In Mn3Bi14, ML-estimated θ_D is 110 K.
Recall: the ML-estimated Debye temperature θ_D of Sr2CuTe0.88W0.12O6 is 400 K.